| compound | symmetry | functional | result |
|---|---|---|---|
| C12H8FeN2O4 | C2/c | ML-r2SCAN+rVV10 | mh* 18 m_0 |
| Cs3HgZn2F9 | P-3m1 | ML-r²SCAN | mh* 1.5 m_0 |
| Y2HoCs3Se6 | F-43m | ML-r2SCAN+rVV10 | mh* 0.8 m_0 |
| PrRbSiSe4 | P21 | ML-r2SCAN+rVV10 | mh* 1.0 m_0 |
| Ac4H4CaO6 | P21 | ML-r2SCAN+rVV10 | mh* 2.8 m_0 |
| Ba3MnZn9Hg3S17 | Pc | ML-HSE06 with spin-orbit coupling where it matters, averaged at 300 K, over all directions | average hole effective mass (HSE06) 2.0 m_0 |
| Ta2BaO6 | P21 | ML-r²SCAN | mh* 4 m_0 |
| La2SiO4I2 | P-1 | ML-r2SCAN, averaged at 300 K, over all directions | ⟨mh*⟩ 1.6 m_0 |
| IrCaO4 | Cmc21 | ML-r²SCAN | mh* 3.1 m_0 |
| Pt2SrCaO6 | P63/mmc | ML-r2SCAN+U | mh* 2.4 m_0 |
| ZrS4O12 | I4/mmm | ML-r2SCAN+U | mh* 5 m_0 |
| LiZnAlO3 | C222 | an ML model of a calculation of effective masses (r2SCAN on HSE06's structure, without spin-orbit coupling) | ⟨mh*⟩ 3.0 m_0 |
| ThYFrS4 | P21/m | ML-r2SCAN+rVV10 | mh* 1.2 m_0 |
| PdTlCsF6 | P3m1 | ML-r²SCAN | mh* 13 m_0 |
| Nd2SrB8O16 | P21/c | ML-r²SCAN | mh* 10 m_0 |
| MoNbLiO6 | R3 | ML-r²SCAN | mh* 3 m_0 |
| SrHg(SeO3)2 | P21/c | ML-r²SCAN | mh* 6 m_0 |
| MgInKTe3 | P21/m | ML-r2SCAN+rVV10 | mh* 0.9 m_0 |
| TaRhCa2O6 | P21/c | ML-r²SCAN | mh* 3 m_0 |
| AlGaCuLiS4 | P2221 | ML-r2SCAN+rVV10 | mh* 2.4 m_0 |
| SnHfS4 | P2/m | ML-r2SCAN+rVV10 | mh* 0.9 m_0 |
| CeCs2As2O6 | C2/m | ML-r2SCAN+rVV10 | mh* 2.1 m_0 |
| Sr2Hf3H2CO8 | Pnma | ML-r²SCAN | mh* 4 m_0 |
| CuCs2NF7 | Pnma | ML-r²SCAN | mh* 15 m_0 |
| Re2CuAgO8 | C2/m | ML-r2SCAN+rVV10 | mh* 6 m_0 |
| Bi5SnFe5Mg3O20 | R3 | ML-r2SCAN+U | mh* 5 m_0 |
| Bi4Fe2H3NO9 | Pm | ML-r2SCAN+rVV10 | mh* 2.4 m_0 |
| Zn2CuSrF8 | I-4 | ML-r²SCAN | mh* 21 m_0 |
| Co7K9O16 | C2 | ML-r2SCAN+U | mh* 20 m_0 |
| Sr8Sc3Ag7Se14S2 | P-1 | ML-r2SCAN+rVV10 | mh* 0.8 m_0 |
| YSc5N6 | C2/m | ML-r²SCAN | mh* 0.5 m_0 |
| Lu2SnO4 | P21/c | ML-r2SCAN+rVV10 | mh* 1.3 m_0 |